Machine-learning estimates, not calculations

Task: estimate the estimated r²SCAN result for Al_i diffusion in SrTiO3 (space group I4/mcm) (tetragonal, triply positive).
Answer: migration barrier 1.22 eV

Task: estimate the ML-estimated r²SCAN result for Mn_i diffusion in YOF (space group R-3m) (rhombohedral, net charge 0).
Answer: migration barrier 1.14 eV

Task: estimate the ML-HSE result for Pt_i diffusion in GeO2 (space group P42/mnm) (rutile, doubly positive).
Answer: migration barrier 1.25 eV

Q: What does ML-predicted HSE give for zinc-vacancy-assisted migration of zinc-site strontium in ZnO (space group P63mc) (wurtzite, doubly negative)?
A: The migration barrier is 1.44 eV.

Task: estimate the estimated r²SCAN result for I_i diffusion in HfO2 (space group P21/c) (monoclinic, singly negative).
Answer: migration barrier 1.74 eV

Task: estimate the ML-estimated r²SCAN result for Sn_i diffusion in CdTe (space group F-43m) (zinc-blende, net charge 0).
Answer: migration barrier 0.63 eV

Task: estimate the ML-estimated r²SCAN result for Pd_i diffusion in LiTaO3 (space group R3c) (rhombohedral, doubly positive).
Answer: migration barrier 1.84 eV

Q: What does surrogate r²SCAN give for Nb migration by the interstitial mechanism in Si3N4 (space group P63/m) (β-phase, charge 0)?
A: The migration barrier is 0.83 eV.

Q: What does ML-predicted r²SCAN give for Mo migration by the vacancy mechanism in CoSi2 (space group Fm-3m) (fluorite-type, on Si's site, paired with a vacancy of Si)?
A: The migration barrier is 2.17 eV.

Task: estimate the ML-r²SCAN result for Co_i diffusion in SiC (space group F-43m) (3C, net charge 0).
Answer: migration barrier 1.92 eV

Q: What does estimated r²SCAN give for indium-vacancy-assisted migration of indium-site nickel in In2O3 (space group Ia-3) (bixbyite, triply negative)?
A: The migration barrier is 1.89 eV.

Task: estimate the ML-r²SCAN result for Mg_i diffusion in SnO (space group P4/nmm) (tetragonal, doubly positive).
Answer: migration barrier 0.68 eV

Task: estimate the ML-r²SCAN result for oxygen-vacancy-assisted migration of oxygen-site fluorine in Sc2O3 (space group Ia-3) (bixbyite, triply positive).
Answer: migration barrier 1.1 eV

Q: What does ML-estimated HSE give for Sb_i diffusion in ZrO2 (space group P42/nmc) (tetragonal, singly negative)?
A: The migration barrier is 0.91 eV.

Task: estimate the ML-estimated r²SCAN result for boron-vacancy-assisted migration of boron-site lithium in BN (space group F-43m) (zinc-blende, net charge -5).
Answer: migration barrier 2.95 eV

Task: estimate the ML-estimated r²SCAN result for gallium-vacancy-assisted migration of gallium-site sodium in GaP (space group F-43m) (zinc-blende, net charge -5).
Answer: migration barrier 2.18 eV

Q: What does estimated HSE give for oxygen-vacancy-assisted migration of oxygen-site carbon in BeO (space group P63mc) (wurtzite, doubly negative)?
A: The migration barrier is 5.08 eV.

Task: estimate the ML-HSE result for Ta_i diffusion in Al2O3 (space group C2/m) (θ-phase, net charge 0).
Answer: migration barrier 0.83 eV

Task: estimate the estimated HSE result for Ag migration by the interstitial mechanism in C (space group Fd-3m) (diamond-cubic, charge +2).
Answer: migration barrier 1.9 eV

Task: estimate the ML-predicted r²SCAN result for aluminum-vacancy-assisted migration of aluminum-site strontium in AlN (space group P63mc) (wurtzite, net charge -4).
Answer: migration barrier 2.88 eV

Task: estimate the estimated r²SCAN result for Ga_i diffusion in ZrSiO4 (space group I41/amd) (zircon-type, singly positive).
Answer: migration barrier 0.22 eV

Q: What does ML-r²SCAN give for vanadium migration by the interstitial mechanism in InP (space group F-43m) (zinc-blende, charge +3)?
A: The migration barrier is 1.41 eV.

Task: estimate the ML-predicted HSE result for Ta_i diffusion in Ga2O3 (space group C2/m) (β-phase, singly positive).
Answer: migration barrier 1.21 eV

Task: estimate the surrogate r²SCAN result for Cd_i diffusion in La2O3 (space group P-3m1) (hexagonal, doubly positive).
Answer: migration barrier 0.69 eV